Estimated by a model fitted to DFT

orthorhombic Co₂Si(001) deposited on cubic V₃Sn(100) by surrogate r2SCAN+rVV10 → ideal work of separation (W_sep) 4.49 J/m^2
orthorhombic YGe₃(010) deposited on tetragonal Gd₂BiO₂(103) by surrogate r2SCAN+rVV10 → ideal work of separation (W_sep) 1.7 J/m^2
P6/mmm YGa2(0001) on I4/mcm Ta5Si3(211) by surrogate r2SCAN+rVV10 → ideal work of separation (W_sep) 2.83 J/m^2
cubic Sc₃InN(100) deposited on orthorhombic ZnCl₂(100) by surrogate r2SCAN+rVV10 (remark: this method failed a lab check: work of separation) → ideal work of separation (W_sep) 1.54 J/m^2
Pb(111) on B-ended ReB2(0001) (rhenium diboride structure) by surrogate r2SCAN+rVV10 (remark: this method has passed no lab check, and failed one on pairs that react) → separation work 1.01 J/m^2
film of Cr(110) on Sn-terminated Ti₂SnC(0001) (211 MAX type) by surrogate r2SCAN+rVV10 (remark: this method has passed no lab check, and failed one on pairs that react) → separation work 3.1 J/m^2
cubic LaNi₂(111) deposited on cubic Li(110) by surrogate r2SCAN+rVV10 → ideal work of separation (W_sep) 1.18 J/m^2
cubic Rh(111) deposited on tetragonal NbAs(101) by surrogate r2SCAN+rVV10 → ideal work of separation (W_sep) 4.07 J/m^2
cubic Ag(110) deposited on orthorhombic ZrO₂(110) by surrogate r2SCAN+rVV10 (remark: this method failed a lab check: work of separation) → ideal work of separation (W_sep) 0.99 J/m^2
Be(0001) on YF3(111) (β-YF3 structure) by surrogate r2SCAN+rVV10 (remark: this method failed a lab check: a work of adhesion's change between two substrates) → separation work 0.51 J/m^2
Immm V3B4(110) on Pm-3m Pd3Sn(100) by surrogate r2SCAN+rVV10 → ideal work of separation (W_sep) 3.78 J/m^2
Rh(001) on ZrSi(111) (FeB structure) by surrogate r2SCAN+rVV10 (remark: this method has passed no lab check, and failed one on pairs that react) → separation work 4.92 J/m^2
cubic LuIr₂(100) deposited on trigonal Sm₂O₂S(01-11) by surrogate r2SCAN+rVV10 (remark: this method failed a lab check: work of separation) → ideal work of separation (W_sep) 1.55 J/m^2
tetragonal Ti₅Te₄(110) deposited on hexagonal LaCu₂(0001) by surrogate r2SCAN+rVV10 → ideal work of separation (W_sep) 1.29 J/m^2
cubic Cu₃Au(100) deposited on tetragonal Nb₅Ge₃(110) by surrogate r2SCAN+rVV10 → ideal work of separation (W_sep) 3.63 J/m^2
cubic Nb(110) deposited on orthorhombic NdScO₃(100) by surrogate r2SCAN+rVV10 (remark: this method failed a lab check: work of separation) → ideal work of separation (W_sep) 2.22 J/m^2
rhombohedral AlF₃(10-14) deposited on cubic K₂SnCl₆(110) by surrogate r2SCAN+rVV10 → ideal work of separation (W_sep) 0.65 J/m^2
F-43m TaRuSb(110) on Pnma YCrO3(001) by surrogate r2SCAN+rVV10 → ideal work of separation (W_sep) 2.36 J/m^2
P63/mmc V2AlC(10-10) on P63/mmc Zr(0001) by surrogate r2SCAN+rVV10 → ideal work of separation (W_sep) 2.98 J/m^2
cubic MgAg(110) deposited on orthorhombic Pd₇Se₄(110) by surrogate r2SCAN+rVV10 → ideal work of separation (W_sep) 2.33 J/m^2
tetragonal TaO₂(100) deposited on orthorhombic LaAsTe(001) by surrogate r2SCAN+rVV10 (remark: this method failed a lab check: work of separation) → ideal work of separation (W_sep) 1.05 J/m^2
I4/mcm Mo2B(001) on Pm-3m TmMg(100) by surrogate r2SCAN+rVV10 → ideal work of separation (W_sep) 4.29 J/m^2
cubic Na(110) deposited on orthorhombic Si₂N₂O(110) by surrogate r2SCAN+rVV10 (remark: this method failed a lab check: work of separation) → ideal work of separation (W_sep) 1.52 J/m^2
tetragonal Y₂BiO₂(001) deposited on tetragonal Cu₂S(100) by surrogate r2SCAN+rVV10 (remark: this method failed a lab check: work of separation) → ideal work of separation (W_sep) 2.73 J/m^2